# ML estimates for real and hypothetical materials

Si₁₆H₂₄MgMn₂O₈ (#2)
functional: ML-r²SCAN+rVV10
energy distance from the lowest conduction band to the next: 0.08 eV

Sr3Ga2N4 (C2/c)
functional: ML-DFT (r2SCAN)
energy distance from the lowest conduction band to the next: 0.75 eV